Estimates, from a fitted model

For each compound: ML-estimated Debye characteristic temperature [kelvins]; ML-estimated enthalpy of formation [eV/atom]; ML-estimated thermal conductivity [W/(cm K)]
La3Ru (Pnma): 148, -0.26, 0.0082
Ir0.58Rh0.36Se1.3S0.7: 266, -0.48, 0.0433
MnTaTi: 336, -0.14, 0.135
TmSb12Ru4 (Im-3): 263, -0.33, 0.0219
La3V3In12Si6Ir4: 249, -0.49, 0.0333
Ni4Sb8.12Sn3.88: 238, -0.24, 0.237
Ni0.97In0.03: 439, -0.01, 0.95
TbBaAgP2: 275, -1.17, 0.0168